- orthorhombic K$_{3}$Cu$_{6}$P$_{3}$Se$_{8}$S$_{4}$ in Pmc2$_{1}$: ML-r²SCAN+rVV10 valence-band hole effective mass 1.6 mₑ